Estimated by a model fitted to DFT

surrogate r2SCAN+rVV10 predicts that fcc copper(110) on an orthorhombic TcP3(100) substrate (remark: this method failed a lab check: work of separation) has a W_sep of 2.34 J/m².

surrogate r2SCAN+rVV10 gives tetragonal tantalum dioxide (110) on a tetragonal zirconium dihydride (101) substrate a W_sep of 1.88 J/m².

surrogate r2SCAN+rVV10 gives trigonal platinum diselenide (0001) on a tetragonal titanium hydride (101) substrate a W_sep of 0.84 J/m².

surrogate r2SCAN+rVV10 predicts that R-3m RbSmSe2(10-14) on P-4m2 InGaSb2(001) [zincblende (100)] has a W_sep of 0.63 J/m².